Sc2InAl2 [Cmmm], (041) surface; ML-DFT-r2SCAN; surface energy: 1.3 J/m²
(001) B21Co3NiRu7 surface [P1, triclinic]; ML-DFT-r2SCAN; surface energy: 2.1 J/m²